# Values estimated by a neural network for possibly hypothetical materials (not simulated directly)

Crystal  Symmetry  Method  S-wave velocity V_S [km/s]
Ba₄Ca₂TeWO₁₂  P1  ML-r2SCAN+U  2.9
MgLaBa₃  C2/m  ML-r²SCAN  1.4